Estimated by a model fitted to DFT

P63/mmc PtSb(10-10) on Amm2 BaTiO3(100) | ML-predicted r²SCAN+rVV10 (remark: this method failed a lab check: work of separation) | work of separation: 0.7 J/m²
film of hexagonal BaAg5(0001) on cubic Pb(100) | ML-predicted r²SCAN+rVV10 | work of separation: 1.3 J/m²
Fm-3m Au(100) on Pm-3m BaSnO3(110) | ML-predicted r²SCAN+rVV10 (remark: this method failed a lab check: work of separation) | work of separation: 1.1 J/m²
film of cubic V(111) on monoclinic Ir4Si5(100) | ML-predicted r²SCAN+rVV10 | work of separation: 4.9 J/m²
R-3m NaLuS2(10-14) on Pnma YScO3(100) | ML-predicted r²SCAN+rVV10 | work of separation: 1.1 J/m²
P-62m Pd2Si(10-10) on I4/m CsAgO(100) | ML-predicted r²SCAN+rVV10 (remark: this method failed a lab check: work of separation) | work of separation: 0.8 J/m²
film of cubic Co2MnGa(100) on tetragonal CaHI(001) | ML-predicted r²SCAN+rVV10 (remark: this method failed a lab check: work of separation) | work of separation: 0.6 J/m²
film of hexagonal Pd2Si(10-10) on SiC(111)B (F-43m) | ML-predicted r²SCAN+rVV10 (remark: this method failed a lab check: work of separation) | work of separation: 3.6 J/m²
film of cubic TbMg(111) on orthorhombic RuAs2(010) | ML-predicted r²SCAN+rVV10 (remark: this method failed a lab check: work of separation) | work of separation: 2.7 J/m²
Hf(0001) on top of InTaO4(010) | ML-predicted r²SCAN+rVV10 (remark: this method failed a lab check: a work of adhesion's change between two substrates) | work of separation: 3.3 J/m²
film of rhombohedral PdCoO2(01-12) on orthorhombic MgTe2O5(010) | ML-predicted r²SCAN+rVV10 (remark: this method failed a lab check: work of separation) | work of separation: 1.3 J/m²
Fd-3m MgAl2O4(110) on F-43m LiZnN(110) | ML-predicted r²SCAN+rVV10 | work of separation: 1.7 J/m²
film of hexagonal CdSe(11-20) on tetragonal Sr2TiO4(110) | ML-predicted r²SCAN+rVV10 | work of separation: 0.6 J/m²
film of cubic BaNbO3(100) on hexagonal NbAu2(10-10) | ML-predicted r²SCAN+rVV10 | work of separation: 3.3 J/m²
film of hexagonal Ta2AlC(0001) on tetragonal Pa(110) | ML-predicted r²SCAN+rVV10 | work of separation: 4.7 J/m²
film of cubic HoTe(100) on orthorhombic CoB(001) | ML-predicted r²SCAN+rVV10 | work of separation: 2.1 J/m²
film of hexagonal CdS(10-10) on rhombohedral CrGeTe3(0001) | ML-predicted r²SCAN+rVV10 | work of separation: 0.3 J/m²
P6/mmm MgB2(10-11) on P63/mmc Hf(0001) | ML-predicted r²SCAN+rVV10 | work of separation: 3.9 J/m²
film of tetragonal Mo5Si3(100) on cubic K2Te(110) | ML-predicted r²SCAN+rVV10 (remark: this method failed a lab check: work of separation) | work of separation: 0.9 J/m²
film of cubic Bi2Ir2O7(100) on tetragonal CaZnF4(001) | ML-predicted r²SCAN+rVV10 (remark: this method failed a lab check: work of separation) | work of separation: 0.6 J/m²
F-43m BAs(111)A on P63/mmc InGaO3(0001) | ML-predicted r²SCAN+rVV10 | work of separation: 2.3 J/m²
film of cubic Li(111) on cubic SrCl2(111) | ML-predicted r²SCAN+rVV10 (remark: this method failed a lab check: work of separation) | work of separation: 0.4 J/m²
film of tetragonal Ti5Si4(001) on cubic ScPd3(111) | ML-predicted r²SCAN+rVV10 | work of separation: 3.3 J/m²
film of hexagonal BaAg5(0001) on trigonal HfTe2(0001) | ML-predicted r²SCAN+rVV10 | work of separation: 0.9 J/m²